These calculated values have been blurred a little, so none is exact

Q: What does approximate HSE06 hybrid DFT give for Sc on Hf's site next to Ta on Hf's site in monoclinic HfO2 [P21/c]?
A: The binding energy (isolated defects minus complex) for (Sc_Hf-Ta_Hf)′ formed from Sc_Hf′ + Ta_Hf× is -0.13 eV.